# Surrogate-model predictions for known or invented materials (not calculations)

When LiGaW7Si13N28 (R3) is calculated with ML-HSE06 hybrid DFT, the predicted bandgap energy is 2.6 eV.
We ran ML-HSE06 hybrid DFT on Sb3W(PO4)6 (R3) and found that its predicted bandgap energy is 1.1 eV.
We ran ML-HSE06 hybrid DFT on Cd3Cr9TeSe15 (Pm) and found that its predicted bandgap energy is 0.2 eV.
We ran ML-GW (G0W0 from r2SCAN) on BaCd3V2O8(OH)2 (R-3m) and found that its predicted bandgap energy is 5.2 eV.
When K2Cd2Te3 (P41212) is calculated with ML-HSE06 hybrid DFT, the predicted bandgap energy is 2.0 eV.
We ran ML-HSE06+D3 on Ca2ZnGaAsO3 (P4/nmm) and found that its predicted bandgap energy is 1.6 eV.
We ran ML-HSE06 hybrid DFT on K3OBr (P63/mmc) and found that its predicted bandgap energy is 2.5 eV.
We ran ML-HSE06 hybrid DFT on Y4SnBi2Te (I-4m2) and found that its predicted bandgap energy is 0.0 eV.